tetragonal SiIr4Rh3C16N16 [No. 111] by ML-DFT (r2SCAN) → phonon-limited resistivity at 300 K 60 μΩ cm
rhombohedral Co4CuC4 (cobalt copper carbide) [No. 160] by ML-DFT (r2SCAN) → phonon-limited resistivity at 300 K 26.1 μΩ cm
Te2Pt2I3Br [Pmmm] by ML-PBEsol + spin-orbit coupling → phonon-limited resistivity at 300 K 58 μΩ cm
Zr4Rh2B11 [R-3m] by ML-DFT (PBEsol) → phonon-limited resistivity at 300 K 22.8 μΩ cm